Properties predicted by machine learning for real and hypothetical materials.

La2Ti3O9 (space group R-3c) was studied in ML-r2SCAN and HSE06, where its static dielectric constant κ equals 98.
Fd-3m Ge(110) on R-3m KSmS2(10-14) was studied in ML-r2SCAN+rVV10 (remark: this method failed a lab check), where its work of separation equals 0.57 J/m2.
The (110) surface of Mg3CdIn8S16 (space group P2/m) was studied in ML-r2SCAN+rVV10, where its E_surf equals 0.65 J/m2.
Within ML-r2SCAN+rVV10, Ir2Si (010) deposited on Bi (0001) (remark: this method failed a lab check) is found to have a work of separation of 1.66 J/m2.
Within ML-r2SCAN+U, MgNiTi2O6 (space group R3, rhombohedral) (at T = 300 K) is found to have an isotope-pure lattice thermal conductivity (LTC) of 10.7 W/m-K.
Within ML-r2SCAN+rVV10 with HSE06 band edges, a MgBr2 (0001)/BeO (10-10) junction is found to have an Ev(film) - Ev(substrate) of 0.56 eV.
Within ML-r2SCAN+rVV10 with HSE06 band edges, an Ir (001) coating on BeO (10−10) is found to have an n-type Schottky barrier height of 5.86 eV.
the In0.25Al0.1875Ga0.5625As/In0.125Al0.875As0.375P0.625 interface on AlAs0.125P0.875(001) was studied in ML-HSE06 + spin-orbit coupling (remark: this method failed a lab check), where its Ev(first layer) - Ev(second layer) equals 0.84 eV.